Compound & Symmetry & Functional & Remark & Result \\
\hline
YTlIn$_3$IrIO$_{12}$ & P4/nmm & ML-r2SCANh & without LO-TO splitting & highest optical phonon frequency at Γ 773 cm-1 \\
Cr(110)/Hf-terminated orthorhombic perovskite-type SrHfO$_3$(101) interface & - & ML-r2SCAN+rVV10 with HSE06 band edges & - & Φ$_{Bn}$ 2.03 eV \\